| crystal | symmetry | functional | energy of formation [eV per atom] |
|---|---|---|---|
| TiMnFeAl | F-43m, cubic | ML-DFT (r2SCAN) | -0.29 |
| HfVAl6 | P4/mmm, tetragonal | ML-DFT (r2SCAN) | -0.38 |
| PdAu2Pb2 | C2/c, monoclinic | ML-DFT (r2SCAN) | -0.11 |
| LaMgSc4Zn2Cu4 | P-42m | ML-DFT (r2SCAN) | -0.22 |
| Be16CuGe16Sb31 | P2, monoclinic | ML-HSEsol | -0.02 |
| Ba4Sr3ThMg6Sn2 | P-42m, tetragonal | ML-DFT (r2SCAN) | -0.23 |
| Mg(SH)Cl | P63mc | ML-r2SCAN+rVV10 | -1.27 |
| Sn3O5Te | P2/m, monoclinic | ML-r2SCAN+rVV10 | -1.55 |
| Be4SiP4 | P-42m, tetragonal | ML-DFT (r2SCAN) | -0.29 |
| CaCu8Ge3 | P3m1, trigonal | ML-DFT (r2SCAN) | -0.05 |
| KNdO2 | R-3m, rhombohedral | ML-r2SCANh | -2.87 |
| Zn4TcWO9 | P-1 | ML-HSEsol | -1.69 |